Estimates, from a fitted model

Columns: ML-estimated static permittivity; ML-estimated band gap [eV]; ML-estimated thermal conductivity [W/(m K)]
Ba2Sm0.01Dy0.99NbCe0.018O6.04 | 41.1, 3.77, 2.65
CaBa3Pb4O12 | 28.8, 1.85, 1.68
IrC3OS2Cl7 | 3.95, 2.41, 1.43
SrMn3Pb2O8 [Pn-3m] | 35.9, 1.46, 1.74
In2PdSe4 | 13.9, 1.13, 1.88
Cd2EuNbO6 | 24.9, 3.21, 2.54
RhYO3 | 13.7, 1.83, 5.5
HfBr4 | 6.0, 4.01, 0.90